The following values are all machine-learning estimates of the named functional's results, rather than calculations or measurements. Some random noise has been added.

For one Ru atom in an interstitial position at the interface of Er<sub>5</sub>Si<sub>3</sub> on silicon(111) (remark: an idealized interface), ML-r²SCAN gives the dopant segregation energy as -2.0 eV.
The table lists the ML-HSE06 binding energy of the complex for neutral pair from neutral constituents (isolated defects minus complex) for the Zr_{Zn}-Se_{S} associate in zincblende SZn (F4̄3m) as 0.6 eV.
Going by ML-HSE06, the total vacancy-dopant binding energy for a vacant site bordered by one C and three Zn in substitutional positions in diamond-cubic Ge (Fd-3m) (remark: all defects neutral) should be 2.6 eV.
In this work, the defect-defect binding energy for the nearest-neighbour configuration of Ge occupying one Te site and the Na adatom in 1L-MoTe<sub>2</sub> (remark: all defects neutral) at the ML-HSE06 level is 1.78 eV.
For a single Au interstitial added to a cluster of one In substituted next to a vacancy in diamond-cubic Ge (No. 227), we find the ML-HSE06 interstitial trapping energy (energy before capture minus energy after, neutral charge states throughout) to be about 4.2 eV.
Applied to an extra C atom between lattice sites at the silicon(110) face beneath a layer of yttrium (hcp) (remark: an idealized interface), ML-r²SCAN gives the dopant segregation energy (best interface site relative to the semiconductor interior, negative if the interface is preferred) as about -2.33 eV.
Applied to a complex of a Hf self-interstitial and the Pt interstitial (Hf<sub>i</sub>–Pt<sub>i</sub>) in hafnon (hafnium silicate), ML-HSE06 gives the E<sub>b</sub> for neutral pair from neutral constituents (isolated defects minus complex) as 3.0 eV.
The value we adopt for the ML-r²SCAN dopant segregation energy (best interface site relative to the semiconductor interior, negative if the interface is preferred) of Zn at an interstitial site at the buried interface of Lu<sub>3</sub>Si<sub>5</sub>-covered germanium(111) (remark: an idealized interface) is -1.9 eV.
For reference, the ML-HSE06 binding energy (positive if they attract) (between neutral defects) for a pair made of a beryllium substitutional and a germanium substitutional in diamond cubic elemental silicon is 0.3 eV.
Estimated E_bind (isolated defects minus complex) for neutral pair from neutral constituents for the (Cr_i + Ru_i) complex in Si (ML-HSE06): about 0.8 eV.
[ML-HSE06] The association energy (neutral defects, positive means attraction) for a Mg_Si-Re_Si pair in sinoite (Si2N2O) is 2.5 eV.
Question: For an extra Na atom between lattice sites added to the Ge4V cluster in diamond cubic Si (Fd-3m, No. 227) (remark: all defects neutral), what is the interstitial trapping energy in ML-HSE06? Answer: 2.1 eV.
The short answer is that the ML-r²SCAN interface segregation energy (referenced to the dopant inside the semiconductor, negative if the best interface site attracts it) for one vanadium atom in an interstitial position at the SiGe(110) face beneath a layer of rhodium germanide (remark: an idealized interface) is -1.7 eV.
If you need the work of separation after relaxation for the palladium(001)/delafossite-structured PdCoO<sub>2</sub>(01-12) stack with B at an areal density of 7.3 nm^-2 between the layers (remark: not checked against measurements), ML-r²SCAN gives 1.5 J m⁻².
